Rough figures, taken from calculations and perturbed at random

1. rutile TiO2, single F atom replacing O immediately neighbouring one Al atom in place of a host Ti atom: approximate HSE06 (remark: sensitive to the host's soft mode) pair binding energy at total charge -1 -0.1 eV
2. quartz-type GeO2, complex of a P atom occupying a Ge site and Si in place of one Ge atom: approximate HSE06 binding energy, neutral complex from neutral partners 0.29 eV
3. ZB InP, single H interstitial next to Zn substituting for In: approximate HSE06 binding energy, neutral complex from neutral partners 2.37 eV
4. α-quartz SiO2, Ga-on-Si substitution with the Ge_Si substitutional defect as its nearest neighbour: approximate HSE06 pair binding energy (Ga_Si(+1) + Ge_Si(0) → Ga_Si–Ge_Si(+1)) -0.11 eV
5. hexagonal La2O3, Y atom occupying a La site paired with an extra, interstitial H atom: approximate HSE06 E_B (neutral) -0.17 eV
6. wurtzite ZnO, Mg at a site normally held by Zn as a nearest neighbour of Ga occupying one Zn site: approximate HSE06 binding energy for E_F pinned at the conduction band's bottom 0.04 eV
7. 2H-WSe2, complex of P in place of one Se atom and a P atom occupying a Se site: approximate HSE06 (remark: P_Se–P_Se(-2) has its parts in two layers) defect-pair binding energy for P_Se(-1) + P_Se(-1) → P_Se–P_Se(-2) 0.25 eV
8. silicon, substitutional N on the Si site immediately neighbouring S on the Si sublattice: approximate HSE06 binding energy evaluated at the valence band's top 1.86 eV
9. 2H-MoS2 (P63/mmc), C substituting for S next to substitutional W on the Mo sublattice: approximate HSE06 binding energy when E_F lies at the conduction band's bottom -0.63 eV
10. bixbyite In2O3, V_In-V_O complex: approximate HSE06 defect-pair binding energy for v_In(-3) + v_O(+2) → v_In–v_O(-1) 2.78 eV
11. β-Ga2O3, H_i interstitial next to an O interstitial: approximate HSE06 energy gain upon H_i(+1) + O_i(0) → H_i–O_i(+1) 0.55 eV
12. β-Si3N4, one C atom in place of a host Si atom in the first coordination shell of one P atom in place of a host Si atom: approximate HSE06 complex binding energy, C_Si(0) + P_Si(-1) → C_Si–P_Si(-1) 1.46 eV
13. HfZrO4 (Pc), Si in place of one Hf atom next to a H_i interstitial, an ordered alloy: approximate HSE06 energy gain upon Si_Hf(0) + H_i(+1) → Si_Hf–H_i(+1) 0.96 eV
14. InGaZnO4 (P2/m), F on the O sublattice next to the Li-on-Zn substitution, an ordered alloy: approximate HSE06 complex binding energy for total charge 0 0.67 eV
15. wurtzite AlN, Be_Al-Li_Al pair: approximate HSE06 pair binding energy at total charge -3 -1.05 eV
16. bulk 2H-WS2, Mo_W-V_W pair: approximate HSE06 (remark: Mo_W–v_W(-3) may not be converged; v_W(-3) may not be converged) equilibrium binding energy at the conduction band's bottom 0.39 eV